Estimated by a model fitted to DFT

When Cmcm ZrSi(010) on P63/mmc Er(10-10) is calculated with ML-predicted r2SCAN+rVV10, the work of separation is 2.9 J/m².
When P63/mmc Ti2AlC(0001) on Pm-3m PrHg(110) is calculated with ML-predicted r2SCAN+rVV10, the work of separation is 2.66 J/m².
When Pm-3m HoTl(110) on Fd-3m Si(110) is calculated with ML-predicted r2SCAN+rVV10 (remark: this method failed a lab check: work of separation), the work of separation is 2.56 J/m².
We ran ML-predicted r2SCAN+rVV10 on Fm-3m Pt (111)/I-42m Cu<sub>2</sub>WS<sub>4</sub> (001) (remark: this method failed a lab check: work of separation) and found that its work of separation is 1.28 J/m².
When Fm-3m PmPo (100)/P6<sub>3</sub>/mmc Zr (0001) is calculated with ML-predicted r2SCAN+rVV10, the work of separation is 2.04 J/m².
When Pm-3m YbIn(110) on P63/mmc Ta2AlC(0001) is calculated with ML-predicted r2SCAN+rVV10, the work of separation is 3.32 J/m².
We ran ML-predicted r2SCAN+rVV10 on Pnma Nb2C(100) on C2/c BiVO4(110) (remark: this method failed a lab check: work of separation) and found that its work of separation is 2.6 J/m².
We ran ML-predicted r2SCAN+rVV10 on the Rh (111)–wurtzite-structured GaN (11−20) interface (remark: this method failed its lab check) and found that its work of separation is 2.43 J/m².
We ran ML-predicted r2SCAN+rVV10 on P63/mcm Nb5N6(10-12) on Ima2 Ca2Al2O5(010) (remark: this method failed a lab check: work of separation) and found that its work of separation is 2.29 J/m².
We ran ML-predicted r2SCAN+rVV10 on P4/nmm TaMoN(001) on P6/mmm YGa2(10-11) and found that its work of separation is 1.43 J/m².
We ran ML-predicted r2SCAN+rVV10 on the Rh (111)–TaN-ended TaN (10−11) (tungsten carbide type) interface (remark: this method has passed no lab check, and failed one on pairs that react) and found that its work of separation is 4.06 J/m².
We ran ML-predicted r2SCAN+rVV10 on Pm-3m ScAl<sub>3</sub> (100)/R-3m RbNdSe<sub>2</sub> (10-11) (remark: this method failed a lab check: work of separation) and found that its work of separation is 0.7 J/m².